Values estimated by a neural network for known or invented materials

| Formula | Symmetry | Method | Interband ε2 (1 eV) |
|---|---|---|---|
| La4Al7Pt4Au2 | P6_3/mmc, #194 | ML-DFT-r2SCAN | 32.7 |
| ZnPt2Ga6 | P2/m, #10 | ML-DFT-r2SCAN | 40.7 |
| Mg14CoGa | P4/mmm, #123 | ML-DFT-r2SCAN | 65 |
| SrAg2BiF8 | P-1 | ML-DFT-r2SCAN | 0.221 |